Crystal  Method  Remark  Formation energy [eV/atom]
amorphous Ge17Si39Te30S14  ML-r²SCAN+rVV10  a learned potential made the glass  -0.02
SiMgTiOx glass (Si:Mg:Ti = 45:39:16)  ML-r²SCAN+rVV10  a learned potential made the glass  -3.03
ZrTaBaOx glass (Zr:Ta:Ba = 71:22:7)  ML-r²SCAN+rVV10  a learned potential made the glass  -3.51
amorphous Si40Ba37Pd23 oxide  ML-r²SCAN+rVV10  a learned potential made the glass  -2.70